Estimates, from a fitted model

# ML-estimated band-gap energy [eV]; ML-estimated bulk modulus [gigapascals]; ML-estimated thermal conductivity [W/(m K)]; ML-estimated electronic dielectric constant; ML-estimated melting temperature [K]
Hg0.5Zn0.5BeTe2: 1.85 53 2.23 8.0 1208
La2VMgO6: 1.05 150 3.03 4.78 2212
O2Pd0.13Si0.87: 3.06 46 6.6 2.54 1280
Bi2Te0.06Se2.94: 0.39 40 1.02 22.6 978
Na3PO4 (tribasic sodium phosphate): 6.14 55 2.47 2.28 1372
Ir2S8SrY2: 1.25 90 1.84 8.5 1628
As4CdGa4S: 1.43 72 5.6 9.8 1370
Ga1.5Sb0.5Se0.15: 0.70 52 7.7 16.0 638